Surrogate-model predictions

## Cr(100)/V₃B₄(001)
ML-predicted r2SCAN+rVV10 results
work of separation (WoS): 6.37 J m-2

## I222 Ag2BaSnSe4(001) on Fm-3m KF(100)
ML-predicted r2SCAN+rVV10 results
work of separation (WoS): 0.23 J m-2

## I4/mcm Ta2Ni(110) on Pm-3m FeCo(110)
ML-predicted r2SCAN+rVV10 results
work of separation (WoS): 5.06 J m-2

## MoSi₂(101)/SrSe(100)
ML-predicted r2SCAN+rVV10 results
remark: this method failed a lab check: work of separation
work of separation (WoS): 0.8 J m-2

## Hf₅Ge₃(0001)/InP(111)B
ML-predicted r2SCAN+rVV10 results
remark: this method failed a lab check: work of separation
work of separation (WoS): 3.06 J m-2

## V₆Si₅(110)/Pd₃B(001)
ML-predicted r2SCAN+rVV10 results
work of separation (WoS): 3.58 J m-2

## Bi₂Ir₂O₇(100)/Hf₃Te₂(001)
ML-predicted r2SCAN+rVV10 results
work of separation (WoS): 0.52 J m-2

## Fe(100)/VIr₃(100)
ML-predicted r2SCAN+rVV10 results
work of separation (WoS): 5.39 J m-2

## I4/mmm TiAl3(001) on Pnma ThSe2(001)
ML-predicted r2SCAN+rVV10 results
remark: this method failed a lab check: work of separation
work of separation (WoS): 1.69 J m-2

## ScS(100)/TlBr(110)
ML-predicted r2SCAN+rVV10 results
remark: this method failed a lab check: work of separation
work of separation (WoS): 0.48 J m-2

## YAg(110)/Au(111)
ML-predicted r2SCAN+rVV10 results
work of separation (WoS): 2.88 J m-2

## bcc W(111)/Cr₂AlC(0001)
ML-predicted r2SCAN+rVV10 results
work of separation (WoS): 4.99 J m-2

## Pm-3m Cu3Au(110) on R-3m Sr3P2O8(01-12)
ML-predicted r2SCAN+rVV10 results
remark: this method failed a lab check: work of separation
work of separation (WoS): 0.92 J m-2

## MoSi₂(001)/Pt₃Si(101̄)
ML-predicted r2SCAN+rVV10 results
work of separation (WoS): 3.45 J m-2

## Fm-3m NbN(100) on C2/c Cu6Sn5(110)
ML-predicted r2SCAN+rVV10 results
work of separation (WoS): 1.42 J m-2

## Ra(110)/Er₂O₂Se(011̄1)
ML-predicted r2SCAN+rVV10 results
remark: this method failed a lab check: work of separation
work of separation (WoS): 1.04 J m-2